Estimates, from a fitted model

ML-estimated lattice parameter a [Å]:
TmZn$_{3}$Fe$_{4}$O$_{12}$ (Im$\bar{3}$): 7.8
SmBRh$_{2.9}$Fe$_{0.1}$ (Pm$\bar{3}$m): 4.25
Nb$_{12.27}$Co$_{0.73}$ (R$\bar{3}$m): 4.13
Ti$_{5}$Ga$_{2.8}$Ge$_{0.2}$ (P6$_{3}$/mcm): 7.9
LaCo$_{2}$ (P6$_{3}$/mmc): 6.5
CsCl$_{0.24}$Br$_{0.76}$ (Fm$\bar{3}$m): 6.6
TbFePO (P4/nmm): 3.82
Mo$_{0.91}$Rh$_{0.09}$ (Im$\bar{3}$m): 6.6
PrSc$_{0.76}$Pd$_{0.19}$Sb (I4/mmm): 7.5
Ba0.4Ca0.6CrFeAs2 (I4/mmm): 3.96
Au$_{0.85}$Ga$_{0.15}$ (Fm$\bar{3}$m): 6.30
NaAlH6O2F6 (Pa-3): 7.0
Mn$_{2}$Tl (P6$_{3}$/mmc): 4.41
Fe$_{1.89}$Ir$_{0.9}$S$_{0.0063}$Au$_{0.2037}$P (I$\bar{4}$): 8.9
Tl$_{2}$GeCl$_{2}$ (R$\bar{3}$m): 7.8
Ca0.12Sr0.88Co1.96As2 (I4/mmm): 3.97
hexagonal Co4CeCl (P6/mmm): 5.34
hexagonal TlHf2N (P6_3/mmc): 3.24
rhombohedral Bi2Ag4Dy (R-3m): 5.37
LiRhNiF6 (P-31c): 4.79
K$_{2}$Mg(SnSe$_{3}$)$_{2}$ (P4/ncc): 8.5
LaFe$_{13}$ (Fm$\bar{3}$c): 9.9
Rb(AlH)$_{3}$ (Fm$\bar{3}$m): 9.4
Cd$_{0.95}$Zn$_{0.05}$Cu$_{0.2}$P$_{2}$ (I4$_{1}$22): 10.0